Output of a DFT surrogate for possibly hypothetical materials

At the ML-r²SCAN level, Sc2Ru4GaSi [#35] shows a reflectance (650 nm) of 43.6 %.